compound  method  remark  work of separation [J m-2]
CdF2(110) (Fm-3m) covered by ZnS(100) (F-43m), coincidence cell 3  ML-r2SCAN+rVV10  this method failed a lab check  1.03